# Neural-network predictions for known or invented materials (not first-principles results)

Calculations on the Cr(110)/PtTe₂ monolayer junction with ML-r²SCAN+rVV10 yield an unrelaxed W_sep of 2.00 J m-2.

With ML-r²SCAN+rVV10, we obtain for the CoSi₂(110)/WS₂ monolayer junction an unrelaxed W_sep of 0.45 J m-2.

With ML-r²SCAN+rVV10, we obtain for monolayer SnSe2 on Pd(110) an unrelaxed W_sep of 2.33 J m-2.

Calculations on monolayer HfS2 on As(0001) with ML-r²SCAN+rVV10 yield an unrelaxed W_sep of 0.28 J m-2.

With ML-r²SCAN+rVV10, we obtain for the ZrSiS/PdS₂ monolayer junction an unrelaxed W_sep of 0.29 J m-2.

With ML-r²SCAN+rVV10, we obtain for the TaS₂/SnSe monolayer junction an unrelaxed W_sep of 0.45 J m-2.

With ML-r²SCAN+rVV10, we obtain for the TiC(100)/BiOBr monolayer junction an unrelaxed W_sep of 0.33 J m-2.

Calculations on the RhTe₂/MoSSe monolayer (Se side down) junction with ML-r²SCAN+rVV10 yield an unrelaxed W_sep of 0.32 J m-2.